crystal & space group & system & method & result \\
\hline
Ga4Se3S & Cm & - & ML-r²SCAN+rVV10 & isotope-pure κ$_{ph}$ at room temperature, averaged over directions (BTE, r2SCAN) 15.1 W/m·K \\
GdSeI & Pnma & at 300 K & ML-r²SCAN+rVV10 & monoisotopic lattice thermal conductivity 1.43 W/m·K \\
NiPbO$_4$ & C2/m & temperature: 300 K & ML-r²SCAN+U & monoisotopic lattice thermal conductivity 27.6 W/m·K \\
CaHgTi2O6 & I-42m & at 300 K & ML-r2SCAN & monoisotopic lattice thermal conductivity 2.38 W/m·K \\
Mo$_2$H$_6$WN$_6$ & P$\bar{3}$ & - & ML-r²SCAN+rVV10 & isotope-pure κ$_{ph}$ at room temperature, averaged over directions (BTE, r2SCAN) 22.3 W/m·K \\
Ca$_2$MgBiSb & Cmc2$_1$ & temperature: 300 & ML-r2SCAN & isotope-pure κ$_{ph}$ at room temperature, averaged over directions (BTE, r2SCAN) 1.46 W/m·K \\
Te2Se2O3 & P-1 & temperature: 300 & ML-r²SCAN+rVV10 & isotope-pure κ$_{ph}$ at room temperature, averaged over directions (BTE, r2SCAN) 1.92 W/m·K \\
LiYO$_2$ & I$\bar{4}$2d & temperature: 300 K & ML-r2SCAN & monoisotopic lattice thermal conductivity 7.4 W/m·K \\
Na$_2$Sc$_2$TeS$_6$ & P$\bar{3}$1m & temperature: 300 K & ML-r2SCAN & monoisotopic lattice thermal conductivity 2.10 W/m·K \\
CsKAu$_2$Se$_2$ & Amm2 & temperature: 300 K & ML-r²SCAN+rVV10 & monoisotopic lattice thermal conductivity 0.56 W/m·K \\
Al$_3$GaSb$_4$ & P$\bar{4}$3m & - & ML-r²SCAN+rVV10 & isotope-pure κ$_{ph}$ at room temperature, averaged over directions (BTE, r2SCAN) 43 W/m·K \\
strontium metaantimonate & P$\bar{3}$1m & - & ML-r2SCAN & isotope-pure κ$_{ph}$ at room temperature, averaged over directions (BTE, r2SCAN) 10.7 W/m·K \\
Cs3HoMgZnTe5 & Cmc21 & - & ML-r2SCAN & isotope-pure κ$_{ph}$ at room temperature, averaged over directions (BTE, r2SCAN) 0.66 W/m·K \\
ScI4 & C2/m & - & ML-r²SCAN+rVV10 & isotope-pure κ$_{ph}$ at room temperature, averaged over directions (BTE, r2SCAN) 0.69 W/m·K \\
YWN$_3$ & C2/c & - & ML-r2SCAN & isotope-pure κ$_{ph}$ at room temperature, averaged over directions (BTE, r2SCAN) 6.9 W/m·K \\
MgGeTeO$_6$ & P312 & temperature: 300 K & ML-r²SCAN+U & monoisotopic lattice thermal conductivity 13.0 W/m·K \\
LiTi$_2$Mo$_2$Br$_5$O$_8$ & C2/c & temperature: 300 & ML-r²SCAN+rVV10 & isotope-pure κ$_{ph}$ at room temperature, averaged over directions (BTE, r2SCAN) 1.93 W/m·K \\
ScB$_3$O$_6$ & C2/c & temperature: 300 K & ML-r2SCAN & monoisotopic lattice thermal conductivity 6.3 W/m·K \\
Rb$_2$NiO$_4$ & I4$_1$/amd & temperature: 300 K & ML-r2SCAN & monoisotopic lattice thermal conductivity 1.60 W/m·K \\
Y$_2$(CN$_2$)NBr & Cmmm & temperature: 300 & ML-r2SCAN & isotope-pure κ$_{ph}$ at room temperature, averaged over directions (BTE, r2SCAN) 4.7 W/m·K \\
perovskite calcium tin oxide & - & temperature: 300 K & ML-r2SCAN & monoisotopic lattice thermal conductivity 6.9 W/m·K \\
Sr$_9$I$_2$N$_{12}$Cl$_4$ & Pm & temperature: 300 K & ML-r2SCAN & monoisotopic lattice thermal conductivity 1.10 W/m·K \\
BaSr3SiBiP & Pmmn & at 300 K & ML-r²SCAN+rVV10 & monoisotopic lattice thermal conductivity 1.17 W/m·K \\
Li$_3$Rh$_2$NpSe$_6$ & C2/m & - & ML-r2SCAN & isotope-pure κ$_{ph}$ at room temperature, averaged over directions (BTE, r2SCAN) 2.20 W/m·K \\
Ti$_2$NbWO$_8$ & R3c & - & ML-r2SCAN & isotope-pure κ$_{ph}$ at room temperature, averaged over directions (BTE, r2SCAN) 6.5 W/m·K \\
La3Re5O22 & R-3 & at 300 K & ML-r2SCAN & monoisotopic lattice thermal conductivity 0.73 W/m·K \\
DyAgTe$_2$ & P$\bar{4}$2$_1$m & - & ML-r2SCAN & isotope-pure κ$_{ph}$ at room temperature, averaged over directions (BTE, r2SCAN) 1.04 W/m·K \\
LiMoPO$_6$ & P312 & temperature: 300 K & ML-r2SCAN & monoisotopic lattice thermal conductivity 4.1 W/m·K \\
Cs4K2Ni3Te6 & P-1 & at 300 K & ML-r²SCAN+rVV10 & monoisotopic lattice thermal conductivity 0.42 W/m·K \\
copper antimony disulphide & Pnma & temperature: 300 K & ML-r²SCAN+rVV10 & monoisotopic lattice thermal conductivity 3.4 W/m·K \\
MoO3 & Pna21 & at 300 K & ML-r2SCAN & monoisotopic lattice thermal conductivity 4.7 W/m·K \\
Cu$_{12}$Al$_4$Ge$_3$SiS$_{20}$ & P1 & temperature: 300 & ML-r2SCAN & isotope-pure κ$_{ph}$ at room temperature, averaged over directions (BTE, r2SCAN) 4.8 W/m·K \\